Mn₁₃Al₄Ta₂Sn₂O₂₈ (C2/m) by ML-r²SCAN+U → log moment slope with log volume 0.09
NiPt₂F₈ (C2/m) by ML-r²SCAN+U → log moment slope with log volume 0.04
Fe₂Pt₃Al (Cmmm) by ML-r2SCAN → log moment slope with log volume 0.42
La3MnAl5O14 (P321) by ML-r²SCAN+U → log moment slope with log volume 0.27
La8Rh5Ir (I-4) by ML-r2SCAN → log moment slope with log volume 2.95
MgSc8Co2W2 (P-3m1) by ML-r2SCAN → log moment slope with log volume 4.03
Fe₂CCa (R-3m) by ML-r2SCAN → log moment slope with log volume 0.95
SrZnFeF₇ (P2₁/c) by ML-r²SCAN+U → log moment slope with log volume 0.00
Mg₂CrNbN₄ (P2/m) by ML-r2SCAN → log moment slope with log volume 0.42
NiWSiO₆ (Pna2₁) by ML-r²SCAN+U → log moment slope with log volume 0.04
Sr₂Hf₆ZrMnS₁₄ (P6₃/mmc) by ML-r2SCAN → log moment slope with log volume 0.26
Cu₃Ni(OH)₆Cl₂ (P-3m1) by ML-r²SCAN+rVV10 → log moment slope with log volume 0.04
EuPd₅Ga (R-3m) by ML-r2SCAN → log moment slope with log volume 0.05
CoTiMn4O12 (C2) by ML-r²SCAN+U → log moment slope with log volume 0.34
VWTe₂S₂ (P-6m2) by ML-r²SCAN+rVV10 → log moment slope with log volume 0.80